Estimates for ideal, clean interfaces

## I4/mmm TiAl<sub>3</sub>(112) grown on P6<sub>3</sub>/mmc Ti(10-11)
ML-r2SCAN+rVV10 results
work of separation: 3.7 J/m²

## Pa-3 PtAs<sub>2</sub>(100) grown on F-43m AlSb(100)
ML-r2SCAN+rVV10 results
work of separation: 1.5 J/m²